ML-r2SCAN+rVV10 predicts that a (10$\bar{1}$2)-oriented BaZn$_2$As$_2$ surface (P$\bar{3}$m1, #164) has a surface energy σ of 0.63 J/m².

ML-DFT-r2SCAN gives RhMg$_3$Ni (Cmmm, #65) a plasma energy ħω_p of 4.54 eV.

ML-r2SCAN+rVV10 gives Si$_{30.8}$La$_{7.3}$Al$_{2.4}$O$_{26.2}$N$_{33.3}$ glass (remark: a learned potential made the glass) a gravimetric density of 3.69 g/cc.

ML-HSE06 + spin-orbit coupling gives In0.0625Al0.5625Ga0.375As/ZnSe0.6875Te0.3125 on Ge(110) (remark: this method failed a lab check) a conduction band offset of ZnSe$_{0.6875}$Te$_{0.3125}$ with respect to In$_{0.0625}$Al$_{0.5625}$Ga$_{0.375}$As of -0.16 eV.